Surrogate-model predictions

We ran ML-predicted hybrid DFT (HSE06) on the Ta_Ga–Zn_Ga center in gallium(III) antimonide (GaSb) and found that its complex binding energy for (Ta_Ga-Zn_Ga) (q = 0) formed from Ta_Ga (q = 0) + Zn_Ga (q = -1) + h⁺ (positive if bound) is 0.05 eV.
When the Nb_Si–Re_Si center in 4H-carborundum is calculated with ML-estimated hybrid DFT (HSE06), the complex binding energy for (Nb_Si-Re_Si) (q = +2) formed from Nb_Si (q = +1) + Re_Si (q = +1) (positive if bound) is -0.02 eV.
We ran ML-estimated hybrid DFT (HSE06) on the Be_i–Fe_i center in elemental silicon (Si) and found that its complex binding energy for Fermi energy at mid-gap (positive if bound) is 0.75 eV.
When the F_O–Ti_Sc center in cubic scandium(III) oxide is calculated with surrogate hybrid DFT (HSE06), the complex binding energy for (F_O-Ti_Sc) (q = -2) formed from F_O (q = -1) + Ti_Sc (q = -1) (positive if bound) is 0.07 eV.
When the F_i–N_i center in ferroelectric orthorhombic hafnium dioxide is calculated with ML-hybrid DFT (HSE06), the complex binding energy for Fermi level at the host's own trapped hole's level (positive if bound) is -0.26 eV.
When the As_Si–Cr_Ge center in zinc-blende Si0.5Ge0.5 (an ordered alloy) is calculated with ML-predicted hybrid DFT (HSE06), the complex binding energy for (As_Si-Cr_Ge) (q = 0) formed from As_Si (q = +1) + Cr_Ge (q = 0) + e⁻ (positive if bound) is 0.49 eV.
When C on N's site next to Sc on B's site in BN [F-43m] is calculated with estimated hybrid DFT (HSE06), the complex binding energy for (C_N-Sc_B) (q = +1) formed from C_N (q = +1) + Sc_B (q = 0) (positive if bound) is 0.39 eV.
When Cu on Ge's site next to In on Ge's site in diamond-cubic Ge [Fd-3m] is calculated with estimated hybrid DFT (HSE06), the complex binding energy for (Cu_Ge-In_Ge) (q = 0) formed from Cu_Ge (q = -1) + In_Ge (q = -1) + 2 h⁺ (positive if bound) is 0.65 eV.
We ran ML-hybrid DFT (HSE06) on C on Se's site next to Mg on W's site in 2H-WSe2 [P63/mmc] and found that its complex binding energy for neutral defects (positive if bound) is 0.98 eV.
We ran ML-predicted hybrid DFT (HSE06) on Nb on Ga's site next to interstitial Li in zinc-blende GaP [F-43m] and found that its complex binding energy for (Nb_Ga-Li_i) (q = +2) formed from Nb_Ga (q = +1) + Li_i (q = +1) (positive if bound) is -0.19 eV.
We ran ML-hybrid DFT (HSE06) on the As_O–P_Si center in α-quartz silicon(IV) oxide [P3221, #154] and found that its complex binding energy for (As_O-P_Si) (q = -2) formed from As_O (q = -1) + P_Si (q = -1) (positive if bound) is 0.9 eV.
We ran estimated hybrid DFT (HSE06) on the S_F–Li_i center in alpha-calcium difluoride and found that its complex binding energy for (S_F-Li_i) (q = +2) formed from S_F (q = +1) + Li_i (q = +1) (positive if bound) is -0.11 eV.
We ran ML-estimated hybrid DFT (HSE06) on the Be_Al–Cd_La center in rhombohedral lanthanum aluminum oxide [R-3c, #167] and found that its complex binding energy for neutral defects (positive if bound) is 0.64 eV.
We ran ML-estimated hybrid DFT (HSE06) on the F_O–K_i center in magnesium monoxide (MgO) and found that its complex binding energy for (F_O-K_i) (q = 0) formed from F_O (q = +1) + K_i (q = +1) + 2 e⁻ (positive if bound) is 0.3 eV.
We ran ML-predicted hybrid DFT (HSE06) on the Ge_Al–Re_Al center in aluminium nitride (AlN) and found that its complex binding energy for (Ge_Al-Re_Al) (q = 0) formed from Ge_Al (q = +1) + Re_Al (q = -1) (positive if bound) is 0.65 eV.
We ran surrogate hybrid DFT (HSE06) on As on C's site next to interstitial Cu in C [Fd-3m] and found that its complex binding energy for (As_C-Cu_i) (q = 0) formed from As_C (q = +1) + Cu_i (q = -1) (positive if bound) is 2.1 eV.